Machine-learning estimates for materials that may not exist (not calculations).

compound  functional  remark  work of separation [J/m²]
tetragonal HfO2 (101) covered by Mo3Ga (111)  ML-r2SCAN+rVV10  this method failed a lab check  2.0